## AlRuTeO6 (space group P-31c)
ML-r²SCAN results
estimated band gap: 0.18 eV

## Y₂Zr₁₁IrAl₂Bi₂ (space group P4̄2₁m)
ML-r²SCAN results
shear modulus μ: 47.2 GPa

## Ge3AsS4 (space group P-43m)
ML-r²SCAN results
intrinsic resistivity at 300 K: 67 μΩ·cm

## Ir2RuGe (space group Ama2)
ML-r²SCAN results
shear modulus μ: 109 GPa